Within ML-r²SCAN+U and HSE06, K₅V₃F₁₄ (space group Pm3̄n, no. 223) is found to have an electronic contribution to the dielectric constant of 2.09.

Within ML-DFT-r2SCAN, Rb2KRhF6 (space group Fm-3m) is found to have an electronic contribution to the dielectric constant of 2.27.

Within ML-DFT-HSE06, YGdO₃ (space group Pnma, no. 62) is found to have an electronic contribution to the dielectric constant of 3.95.

Sr3InRhO6 (space group R-3c) was studied in ML-DFT-HSE06, where its electronic contribution to the dielectric constant equals 4.17.

Er₃(FeO₃)S₃ (space group P1̄, no. 2) was studied in ML-DFT-r2SCAN, where its electronic contribution to the dielectric constant equals 6.70.

Mg₂PtO₄ (space group I4̄2d, no. 122) was studied in ML-DFT-r2SCAN, where its high-frequency dielectric constant ε∞ (r2SCAN) equals 4.54.

KYBa₂Te₄ (space group P3̄m1, no. 164) was studied in ML-DFT-r2SCAN, where its high-frequency dielectric constant ε∞ (r2SCAN) equals 5.63.

Al₂Te₂S (space group Imm2, no. 44) was studied in ML-DFT-HSE06, where its electronic contribution to the dielectric constant equals 5.98.

YSbO₄ (space group C2/m, no. 12) was studied in ML-DFT-HSE06, where its electronic contribution to the dielectric constant equals 3.55.

Within ML-DFT-HSE06, NaZnB₂N₂H₁₀ (space group P1̄, no. 2) is found to have an electronic contribution to the dielectric constant of 2.50.

Within ML-DFT-r2SCAN, K7LaIrTa7O24 (space group R3m) is found to have a high-frequency dielectric constant ε∞ (r2SCAN) of 5.45.

CoNbO₄ (space group I4₁md, no. 109) was studied in ML-DFT-r2SCAN, where its high-frequency dielectric constant ε∞ (r2SCAN) equals 8.2.

HfSnGe₂O₇ (space group C2, no. 5) was studied in ML-DFT-HSE06, where its electronic contribution to the dielectric constant equals 3.96.

Mg₂Al₂SiTe₄O₃ (space group P1̄, no. 2) was studied in ML-r²SCAN and r²SCAN+rVV10, where its electronic contribution to the dielectric constant equals 5.44.

Within ML-DFT-r2SCAN, LuScAl₂Si₂O₁₀ (space group Cm, no. 8) is found to have an electronic contribution to the dielectric constant of 3.21.

Within ML-HSE06, on the structure from r²SCAN, BaWO₄ (space group I4₁/a, no. 88) is found to have an optical dielectric constant ε∞ calculated with HSE06 of 3.12.

Within ML-HSEsol, Cd2SnGeP4 (space group I-4) is found to have an electronic contribution to the dielectric constant of 10.0.

Within ML-DFT-r2SCAN, MgCd₂Te₃ (space group Cc, no. 9) is found to have a high-frequency dielectric constant ε∞ (r2SCAN) of 6.40.

AgMn₂InTe₄ (space group I4̄2m, no. 121) was studied in ML-r²SCAN and r²SCAN+rVV10, where its electronic contribution to the dielectric constant equals 7.70.

LiCu₇Ga₈O₁₆ (space group P1, no. 1) was studied in ML-DFT-r2SCAN, where its high-frequency dielectric constant ε∞ (r2SCAN) equals 5.30.

Within ML-DFT-HSE06, BaTb₂MgO₅ (space group Pnma, no. 62) is found to have an electronic contribution to the dielectric constant of 3.83.

In₃Al₈BiAs₁₂ (space group P1, no. 1) was studied in ML-DFT-r2SCAN, where its high-frequency dielectric constant ε∞ (r2SCAN) equals 10.4.

Within ML-HSE06, on the structure from r²SCAN, Ba₃Ta₂O₈ (space group R3̄m, no. 166) is found to have an optical dielectric constant ε∞ calculated with HSE06 of 3.32.

TaBe₁₄AlZnC₅N₆ (space group Pna2₁, no. 33) was studied in ML-DFT-r2SCAN, where its high-frequency dielectric constant ε∞ (r2SCAN) equals 6.71.

Within ML-r²SCAN and HSE06, YNd₂OsO₆ (space group P2₁/c, no. 14) is found to have an electronic contribution to the dielectric constant of 4.80.

Dy3YMg8F18 (space group P1) was studied in ML-DFT-r2SCAN, where its electronic contribution to the dielectric constant equals 3.49.

SrAl₂O(BO₃)₂ (space group R32, no. 155) was studied in ML-DFT-r2SCAN, where its electronic contribution to the dielectric constant equals 2.32.

Mg₄Be₂SnTe₈ (space group Pnn2, no. 34) was studied in ML-r²SCAN and HSE06, where its electronic contribution to the dielectric constant equals 6.44.

Sc8Sn3Ge9Te24 (space group P-1) was studied in ML-DFT-r2SCAN, where its high-frequency dielectric constant ε∞ (r2SCAN) equals 16.4.

NaThAgAs₂ (space group P3m1, no. 156) was studied in ML-HSEsol, where its electronic contribution to the dielectric constant equals 11.1.

Within ML-r²SCAN+U and HSE06, Li₂MnGe₃O₈ (space group R3̄m, no. 166) is found to have an electronic contribution to the dielectric constant of 3.36.

Within ML-DFT-HSE06, MnGaAlO4 (space group Cmcm) is found to have an electronic contribution to the dielectric constant of 3.30.